Estimates, from a fitted model

For H3 O4 Ta1, the room-temperature ML-estimated direct gap is 5.28 electron volts.